Machine-learning estimates, not calculations

According to ML-predicted HSE06, C on O's site next to O on Ti's site in anatase TiO2 [I41/amd] (remark: shallow levels aren't counted) has a transition level above valence band (+2/0) of 3.33 eV.
According to ML-estimated HSE06, the (Co_{i} + Mn_{Hf}) complex in monoclinic HfO2 [P21/c, no. 14] (remark: shallow levels aren't counted) has a transition level above valence band (+3/+2) of 0.84 eV.
According to ML-predicted HSE06, the (As_{N} + As_{N}) complex in wurtzite AlN (remark: shallow levels aren't counted) has a transition level above valence band (+3/+2) of 0.29 eV.
At the estimated HSE06 level, the (Na_{i} + Cu_{i}) complex in diamond cubic Si [Fd-3m, no. 227] (remark: shallow levels aren't counted) shows a transition level above valence band (+2/+1) of 0.63 eV.
At the ML-predicted HSE06 level, the (F_{i} + Be_{Si}) complex in 3C-SiC (remark: shallow levels aren't counted) shows a transition level above valence band (+1/0) of 0.25 eV.
According to ML-HSE06, the (Li_{i} + Sn_{Ga}) complex in zinc blende GaAs [F-43m, no. 216] (remark: shallow levels aren't counted) has a transition level above valence band (+2/0) of 1.21 eV.
At the estimated HSE06 level, the (W_{Zr} + F_{O}) complex in monoclinic ZrO2 (remark: shallow levels aren't counted) shows a transition level above valence band (+3/+2) of 2.74 eV.
At the ML-predicted HSE06 level, the (Zr_{Ga} + Si_{O}) complex in β-Ga2O3 (remark: shallow levels aren't counted) shows a transition level above valence band (+5/+3) of 1.87 eV.
According to ML-predicted HSE06, the (Hf_{Si} + Cd_{Si}) complex in beta-Si3N4 (remark: shallow levels aren't counted) has a transition level above valence band (-1/-2) of 1.72 eV.